A fitted model's guesses for materials that may not exist

We ran ML-r2SCAN meta-GGA on ZrIr4Zn2Ga intermetallic (space group #123) and found that its solar absorptance at zero transmittance is 48.0 %.